ZnGaSi15GePt18 (Pmma) by ML-r2SCAN meta-GGA → CIELAB lightness 75
Ba2Pd6SbSn (R-3m) by ML-r2SCAN meta-GGA → CIELAB lightness 76
Ac2Cu4SbP3 (P-4m2) by ML-r2SCAN meta-GGA → CIELAB lightness 75
Ta3W2Cr (Cmmm) by ML-r2SCAN meta-GGA → CIELAB lightness 77
Mg4Ca8Li (I4/mmm, No. 139) by ML-r2SCAN meta-GGA → CIELAB lightness 90
PbCuHo (P63mc, No. 186) by ML-r2SCAN meta-GGA → CIELAB lightness 81
LaAuSc4O (Cmcm, No. 63) by ML-r2SCAN meta-GGA → CIELAB lightness 77
ZnAgSc4Sb2 (R-3m, No. 166) by ML-r2SCAN meta-GGA → CIELAB lightness 72
Pd2Ir5Al7Ti3La2 (Pm, No. 6) by ML-r2SCAN meta-GGA → CIELAB lightness 77
OsAgNiGa2La5 (Pmm2, No. 25) by ML-r2SCAN meta-GGA → CIELAB lightness 79
CoMoB3 (Cmcm, No. 63) by ML-r2SCAN meta-GGA → CIELAB lightness 81
LaSr2Al (Pnma) by ML-r2SCAN meta-GGA → CIELAB lightness 80
CuAu6Ge2 (C2/m, No. 12) by ML-r2SCAN meta-GGA → CIELAB lightness 86
Ga2In5Ag (Cmcm, No. 63) by ML-r2SCAN meta-GGA → CIELAB lightness 95
AlRhLa2N (P4/mmm, No. 123) by ML-r2SCAN meta-GGA → CIELAB lightness 77
Co2CsS2 (I4/mmm, No. 139) by ML-r2SCAN meta-GGA → CIELAB lightness 60